Estimated by a model fitted to DFT

When a rocksaline MgMoN2(10-12)/tetragonal BaTe3(001) junction is calculated with surrogate r2SCAN+rVV10, the work of separation is 0.98 J/m².
We ran surrogate r2SCAN+rVV10 on a δ-Ni2Si(001)/tetragonal Mo3B2(201) junction and found that its work of separation is 4.66 J/m².
We ran surrogate r2SCAN+rVV10 on a tetragonal Na2HgO2(001)/hexagonal WSe2(0001) junction and found that its work of separation is 0.29 J/m².
When a cubic SrS(100)/half-Heusler YPtSb(100) junction is calculated with surrogate r2SCAN+rVV10, the work of separation is 0.73 J/m².
We ran surrogate r2SCAN+rVV10 on a cubic Ir(110)/tetragonal CuAl2(211) junction and found that its work of separation is 5.42 J/m².
When an orthorhombic Cu3Ge(100)/α-Ga(100) junction is calculated with surrogate r2SCAN+rVV10, the work of separation is 1.82 J/m².
When a hexagonal Ti(0001)/trigonal SrSb2O6(11-20) junction is calculated with surrogate r2SCAN+rVV10 (remark: this method failed a lab check: work of separation), the work of separation is 5.21 J/m².
We ran surrogate r2SCAN+rVV10 on a tetragonal Ta2Ni(101)/hexagonal Hf(10-10) junction and found that its work of separation is 4.47 J/m².
When a tetragonal W5Si3(100)/tetragonal LaOF(101) junction is calculated with surrogate r2SCAN+rVV10 (remark: this method failed a lab check: work of separation), the work of separation is 1.29 J/m².
We ran surrogate r2SCAN+rVV10 on an orthorhombic LaRh(111)/fcc Ag(111) junction and found that its work of separation is 1.86 J/m².
When I41/amd Sn(110) on R-3m RbLuS2(0001) is calculated with surrogate r2SCAN+rVV10 (remark: this method failed a lab check: work of separation), the work of separation is 0.28 J/m².
When a bcc Ta(110)/rhombohedral KErTe2(10-14) junction is calculated with surrogate r2SCAN+rVV10 (remark: this method failed a lab check: work of separation), the work of separation is 1.52 J/m².
We ran surrogate r2SCAN+rVV10 on Co(0001) on YVO4(110) (zircon structure) (remark: this method failed a lab check: a work of adhesion's change between two substrates) and found that its work of separation is 1.15 J/m².
We ran surrogate r2SCAN+rVV10 on a cubic CoGa(110)/cubic NiAl(111) junction and found that its work of separation is 3.22 J/m².
We ran surrogate r2SCAN+rVV10 on a hexagonal Si3N4(10-10)/rhombohedral NaHoS2(10-14) junction and found that its work of separation is 1.39 J/m².
When a perovskite Ti3AlC(100)/β-Lu2Si2O7(110) junction is calculated with surrogate r2SCAN+rVV10 (remark: this method failed a lab check: work of separation), the work of separation is 1.4 J/m².
When a trigonal Co2AlSi2(0001)/cubic Nb3Sn(111) junction is calculated with surrogate r2SCAN+rVV10, the work of separation is 3.76 J/m².
When Pm-3m RuAl(111) on Pnma Co2Si(101) is calculated with surrogate r2SCAN+rVV10, the work of separation is 4.86 J/m².
When R-3m PdCoO2(01-15) on P63mc CdS(11-20) is calculated with surrogate r2SCAN+rVV10 (remark: this method failed a lab check: work of separation), the work of separation is 1.34 J/m².
We ran surrogate r2SCAN+rVV10 on a rhombohedral Sr2NBr(0001)/loellingite FeAs2(010) junction and found that its work of separation is 0.39 J/m².
We ran surrogate r2SCAN+rVV10 on a rock-salt KH(100)/tetragonal AlInP2(001) [zincblende (100)] junction and found that its work of separation is 0.86 J/m².
When a tetragonal Nb5Si3(100)/tetragonal Pd4Se(001) junction is calculated with surrogate r2SCAN+rVV10, the work of separation is 4.78 J/m².
We ran surrogate r2SCAN+rVV10 on P-6m2 ZrTe(10-11) on Pa-3 PdAs2(110) and found that its work of separation is 2.07 J/m².
We ran surrogate r2SCAN+rVV10 on Ibam Ti6Ge5(110) on Fm-3m HfB12(111) and found that its work of separation is 4.81 J/m².
When Fm-3m Au(100) on Pm-3m AuZn(100) is calculated with surrogate r2SCAN+rVV10, the work of separation is 2.69 J/m².
We ran surrogate r2SCAN+rVV10 on a hexagonal AuSn(0001)/cubic LaSe(100) junction and found that its work of separation is 1.62 J/m².
When CuAu(101) on MgB-ended MgB2(10−14) (aluminium diboride structure) is calculated with surrogate r2SCAN+rVV10 (remark: this method has passed no lab check, and failed one on pairs that react), the work of separation is 2.43 J/m².
We ran surrogate r2SCAN+rVV10 on a γ-AgI(110)/cubic Cu3TaSe4(110) junction and found that its work of separation is 0.53 J/m².
We ran surrogate r2SCAN+rVV10 on a hexagonal Zr(10-10)/hexagonal Tm(10-11) junction and found that its work of separation is 2.75 J/m².
When P63/mmc Ta4AlC3(0001) on Fm-3m Rb2Se(110) is calculated with surrogate r2SCAN+rVV10 (remark: this method failed a lab check: work of separation), the work of separation is 1.06 J/m².
When a hexagonal Re(0001)/cubic ScPt(110) junction is calculated with surrogate r2SCAN+rVV10, the work of separation is 3.46 J/m².
We ran surrogate r2SCAN+rVV10 on an orthorhombic ZrGe2(001)/trigonal BaMg2Bi2(10-11) junction (remark: this method failed a lab check: work of separation) and found that its work of separation is 0.96 J/m².